{"formula": "interface between La3Se4 and 3C-SiC(110)", "xc": "ML-r2SCAN", "interfacial energy per unit area (γ_int) [J/m^2]": 2.34}
{"formula": "interface between OsB2 and CdTe(110)", "xc": "ML-r2SCAN", "interfacial energy per unit area (γ_int) [J/m^2]": 1.71}